ML estimates for possibly hypothetical materials (not calculations).

| compound | symmetry | system | theory | remark | result |
|---|---|---|---|---|---|
| Ca$_{2}$Bi$_{2}$S$_{5}$ | P$\bar{3}$m1, no. 164 | Li replacing Ca (LiCa) | ML-r2SCAN+rVV10 with HSE06 band edges | further charges may be stable | (0/1−) CTL above the VBM 0.05 eV |
| PHg2AlS4 | I-4 | - | ML-r²SCAN | - | high-frequency relative permittivity 7.59 |
| Cd$_{2}$SeTe (001)/MgIn interface | - | - | ML-r²SCAN | - | interfacial energy -0.44 J m-2 |
| Ba$_{3}$Ca$_{7}$Ga$_{14}$Ge$_{4}$ | P2/m, no. 10 | (20$\bar{1}$) surface | ML-LDA | - | electron work function 3.41 eV |
| Si (110)/CuTe interface, with Pd segregation | - | - | ML-r2SCAN with HSE06 band edges | this method failed a lab check | Schottky barrier height for electrons 0.56 eV |
| Tl4TeS4 | Cc | (021) surface | ML-r²SCAN | - | E$_{surf}$ 0.17 J m-2 |
| CuYO4 | C2/m | Cu on Y's site | ML-r2SCAN+rVV10 with HSE06 band edges | further charges may be stable | (0/1−) CTL above the VBM 1.48 eV |
| Zr$_{2}$AlB$_{6}$ | P6/mmm, no. 191 | - | ML-r²SCAN | - | K$_{0}$ 223 GPa |
| amorphous Fe92Si5Nb3 oxide | - | - | ML-r2SCAN+rVV10 | a learned potential made the glass | Young's modulus of elasticity 99 GPa |
| TiS2 | P-3m1 | Ta on Ti's site | ML-r2SCAN+rVV10 with HSE06 band edges | further charges may be stable | (1+/0) CTL above the VBM 0.56 eV |
| NaNbO$_{3}$/AgTaO$_{3}$, (001) orientation, at the in-plane lattice constant of K$_{0.5}$Ag$_{0.5}$TaO$_{3}$ | - | - | an ML model of a dielectric-dependent hybrid+SOC | this method failed a lab check | conduction-band edge of AgTaO$_{3}$ above that of NaNbO$_{3}$ 0.54 eV |
| SrSnO$_{3}$/BaTi$_{0.75}$Hf$_{0.25}$O$_{3}$, (001) orientation, at the in-plane lattice constant of PrScO$_{3}$ | - | - | an ML model of a dielectric-dependent hybrid+SOC | this method failed a lab check | conduction-band edge of BaHf$_{0.25}$Ti$_{0.75}$O$_{3}$ above that of SrSnO$_{3}$ -0.23 eV |